Machine-learning estimates, not calculations

ML-estimated r²SCAN+rVV10 run on Zr(0001) on LaInO3(100) (orthorhombic perovskite structure) (remark: this method failed a lab check: a work of adhesion's change between two substrates) finished: interfacial work of separation = 3.5 J/m^2
ML-estimated r²SCAN+rVV10 run on P4/mmm TiAl (101)/Fm-3m RbF (100) (remark: this method failed a lab check: work of separation) finished: interfacial work of separation = 0.6 J/m^2
ML-estimated r²SCAN+rVV10 run on Fm-3m YH2(111) on Fddd TiSi2(001) finished: interfacial work of separation = 2 J/m^2
ML-estimated r²SCAN+rVV10 run on P4132 Nb3Al2C(110) on Fd-3m ZnAl2S4(110) (remark: this method failed a lab check: work of separation) finished: interfacial work of separation = 2.2 J/m^2
ML-estimated r²SCAN+rVV10 run on P-6m2 MoP(10-10) on Im-3m Na(100) finished: interfacial work of separation = 1.7 J/m^2
ML-estimated r²SCAN+rVV10 run on Fm-3m TbN (100)/P4/nmm SrTiN2 (001) finished: interfacial work of separation = 0.8 J/m^2
ML-estimated r²SCAN+rVV10 run on P-6m2 WC (10-11)/P6_3/m PrBr3 (10-10) (remark: this method failed a lab check: work of separation) finished: interfacial work of separation = 0.9 J/m^2
ML-estimated r²SCAN+rVV10 run on Pm-3m HfRu (111)/P-3m1 NiTe2 (0001) finished: interfacial work of separation = 2.6 J/m^2
ML-estimated r²SCAN+rVV10 run on Cmcm ScSi (111)/I4/mcm TlInSe2 (211) (remark: this method failed a lab check: work of separation) finished: interfacial work of separation = 1 J/m^2
ML-estimated r²SCAN+rVV10 run on P4/mbm Mo3B2 (201)/F-43m TiNiSn (100) (remark: this method failed a lab check: work of separation) finished: interfacial work of separation = 3.6 J/m^2
ML-estimated r²SCAN+rVV10 run on C2/m TaAs2 (20-1)/Fm-3m ZrC (100) finished: interfacial work of separation = 1.5 J/m^2
ML-estimated r²SCAN+rVV10 run on P6_3/mmc Ti (10-10)/P4_2/mnm CoGa3 (100) finished: interfacial work of separation = 3.9 J/m^2
ML-estimated r²SCAN+rVV10 run on Fddd TiGe2 (111)/Pnma Ni2Si (001) finished: interfacial work of separation = 2.9 J/m^2
ML-estimated r²SCAN+rVV10 run on Fm-3m La (110)/Pm-3m HoMg (110) finished: interfacial work of separation = 1.9 J/m^2
ML-estimated r²SCAN+rVV10 run on P6_3/mmc Ti2AlC (0001)/Fd-3m CoAl2O4 (111) (remark: this method failed a lab check: work of separation) finished: interfacial work of separation = 2.6 J/m^2
ML-estimated r²SCAN+rVV10 run on P6_3/mmc Hf3Al3C5 (0001)/Cmcm TiSi2 (001) finished: interfacial work of separation = 2.6 J/m^2
ML-estimated r²SCAN+rVV10 run on P-31c Ti3O(10-10) on P63/mmc NiSb(10-10) finished: interfacial work of separation = 2.8 J/m^2
ML-estimated r²SCAN+rVV10 run on I4/mcm Co2B (101)/P4/mbm Hf3Si2 (111) finished: interfacial work of separation = 4.4 J/m^2
ML-estimated r²SCAN+rVV10 run on Pnma CaZrO3(010) on Cc Cu2SnS3(010) finished: interfacial work of separation = 1.1 J/m^2
ML-estimated r²SCAN+rVV10 run on Pm-3m MgPd (100)/I-4 ZnIn2Se4 (001) (remark: this method failed a lab check: work of separation) finished: interfacial work of separation = 1.7 J/m^2
ML-estimated r²SCAN+rVV10 run on P4_2/mnm Ti2N (111)/P2_12_12_1 Ag2SiO3 (001) (remark: this method failed a lab check: work of separation) finished: interfacial work of separation = 3.4 J/m^2
ML-estimated r²SCAN+rVV10 run on K(110) on YOF(0001) (rhombohedral oxyfluoride structure) (remark: this method failed a lab check: a work of adhesion's change between two substrates) finished: interfacial work of separation = 0.4 J/m^2
ML-estimated r²SCAN+rVV10 run on P2_13 CoSi (110)/Pnnm PtGe2 (101) finished: interfacial work of separation = 2.3 J/m^2
ML-estimated r²SCAN+rVV10 run on Pnma NiGe (001)/R-3m CuGaO2 (11-20) (remark: this method failed a lab check: work of separation) finished: interfacial work of separation = 1.4 J/m^2